Q: What does ML-r2SCAN give for SrCrMnP2 [I-4m2]?
A: The bulk modulus B$_{0}$ is 57 GPa.

Q: What does ML-r2SCAN give for Sn$_{2}$Na$_{6}$O$_{7}$ [P-1]?
A: The m$_{e}$* is 0.4 m0.